Ta14Co3B6 in #146
functional: ML-r2SCAN
heat of formation: -0.4 eV per atom

ZrCu2Zn9 in #8
functional: ML-r2SCAN
predicted band gap E_g: 0.0 eV